ML-r2SCAN+rVV10 gives amorphous (Y₂O₃)₀.₂₅(TiO₂)₀.₅₁₂(SrO)₀.₂₃₇ (remark: a learned potential made the glass) a formation energy of -3.58 eV/atom. ML-r2SCAN+rVV10 gives amorphous Zn83Al17 oxide (remark: a learned potential made the glass) a formation energy of -1.87 eV/atom. ML-r2SCAN+rVV10 gives amorphous Zn₂₂Si₄₀Te₃₈ (at.%) (remark: a learned potential made the glass) a formation energy of -0.04 eV/atom. ML-r2SCAN+rVV10 gives amorphous Ni₁₉Si₇₄H₇ (at.%, mass density 1.909 g cm⁻³) (remark: a learned potential made the glass) a formation energy of 0.15 eV/atom. ML-r2SCAN+rVV10 gives amorphous Ni86Pb10Lu4 oxide (remark: a learned potential made the glass) a formation energy of -1.50 eV/atom. ML-r2SCAN+rVV10 predicts that amorphous (SiO₂)₀.₅₆(CaO)₀.₃₂(ZrO₂)₀.₁₂ (remark: a learned potential made the glass) has a formation energy of -3.20 eV/atom. ML-r2SCAN+rVV10 gives amorphous B60Si34Ba6 oxynitride with 26% N (remark: a learned potential made the glass) a formation energy of -2.23 eV/atom. ML-r2SCAN+rVV10 gives amorphous As₆Sb₁₃Te₈₁ (at.%) (remark: a learned potential made the glass) a formation energy of 0.09 eV/atom. ML-r2SCAN+rVV10 gives amorphous (SnO₂)₀.₅₆₃(Ga₂O₃)₀.₁₉₈(ZnO)₀.₂₄ (remark: a learned potential made the glass) a formation energy of -1.80 eV/atom. ML-r²SCAN predicts that amorphous Ga73B18Si9 (remark: a learned potential made the glass) has a formation energy of 0.18 eV/atom. ML-r2SCAN+rVV10 predicts that melt-quenched amorphous Si0.71Al0.24Zr0.05Ox (remark: a learned potential made the glass) has a formation energy of -3.02 eV/atom. ML-r2SCAN+rVV10 predicts that amorphous (HfO₂)₀.₆₅₈(Ta₂O₅)₀.₂₈₂(In₂O₃)₀.₀₆ (remark: a learned potential made the glass) has a formation energy of -3.29 eV/atom. ML-r²SCAN predicts that amorphous W₈₃Y₁₀P₇ (at.%) (remark: a learned potential made the glass) has a formation energy of 0.33 eV/atom. ML-r2SCAN+rVV10 gives amorphous B55Si35Li10 oxide (remark: a learned potential made the glass) a formation energy of -2.70 eV/atom. ML-r2SCAN+rVV10 gives amorphous SnO₂–In₂O₃–Ga₂O₃ (59.2 mol% SnO₂, 21.8 mol% In₂O₃, 19 mol% Ga₂O₃) (remark: a learned potential made the glass) a formation energy of -1.82 eV/atom. ML-r²SCAN predicts that amorphous Fe₇₂Ni₁₄B₁₄ (at.%) (remark: a learned potential made the glass) has a formation energy of 0.05 eV/atom. ML-r2SCAN+rVV10 gives amorphous Al55Zr18Mg18Si9 oxide (remark: a learned potential made the glass) a formation energy of -3.24 eV/atom. ML-r2SCAN+rVV10 predicts that amorphous SiO₂–TiO₂ (87 mol% SiO₂, 13 mol% TiO₂) (remark: a learned potential made the glass) has a formation energy of -3.01 eV/atom. ML-r2SCAN+rVV10 gives amorphous Ge₆₈Si₇Te₈S₁₇ (at.%) (remark: a learned potential made the glass) a formation energy of 0.04 eV/atom. ML-r2SCAN+rVV10 predicts that amorphous (Al₂O₃)₀.₂₂₉(ZrO₂)₀.₃₇₅(Ta₂O₅)₀.₁₆(TiO₂)₀.₂₃₆ (remark: a learned potential made the glass) has a formation energy of -3.30 eV/atom. ML-r2SCAN+rVV10 gives amorphous (SiO₂)₀.₈₅₁(B₂O₃)₀.₀₉₂(Al₂O₃)₀.₀₅₇ (remark: a learned potential made the glass) a formation energy of -2.92 eV/atom. ML-r2SCAN+rVV10 predicts that amorphous (ZnO)₀.₇₆₅(Al₂O₃)₀.₁₃₆(Ga₂O₃)₀.₀₉₉ (remark: a learned potential made the glass) has a formation energy of -2.04 eV/atom. ML-r2SCAN+rVV10 gives amorphous La76Bi24 oxide (remark: a learned potential made the glass) a formation energy of -3.08 eV/atom. ML-r2SCAN+rVV10 gives amorphous As₅₁Te₄₉ (at.%) (remark: a learned potential made the glass) a formation energy of 0.13 eV/atom. ML-r2SCAN+rVV10 predicts that amorphous Si₈₁N₁₉ (mass density 2.911 g cm⁻³) (remark: a learned potential made the glass) has a formation energy of -0.08 eV/atom. ML-r2SCAN+rVV10 gives amorphous Pb₀.₅Hf₀.₅O₀.₇₂N₀.₅₂ (remark: a learned potential made the glass) a formation energy of -2.03 eV/atom. ML-r2SCAN+rVV10 gives amorphous Ge₄Sb₃₃Se₆₃ (at.%) (remark: a learned potential made the glass) a formation energy of -0.18 eV/atom. ML-r2SCAN+rVV10 predicts that amorphous B88Y8Mg4 oxide (remark: a learned potential made the glass) has a formation energy of -2.69 eV/atom. ML-r2SCAN+rVV10 gives amorphous (HfO₂)₀.₅₇₁(Al₂O₃)₀.₁₄₃(TiO₂)₀.₂₈₆ (remark: a learned potential made the glass) a formation energy of -3.51 eV/atom. ML-r²SCAN predicts that amorphous Fe₈₄Al₉Ta₇ (at.%) (remark: a learned potential made the glass) has a formation energy of 0.08 eV/atom. ML-r2SCAN+rVV10 predicts that amorphous Ge₃As₂₈Te₆₉ (at.%) (remark: a learned potential made the glass) has a formation energy of 0.12 eV/atom. ML-r2SCAN+rVV10 predicts that amorphous Si₀.₇₂Zr₀.₂₂Ca₀.₀₆O₁.₄₄N₀.₃₄ (remark: a learned potential made the glass) has a formation energy of -2.71 eV/atom.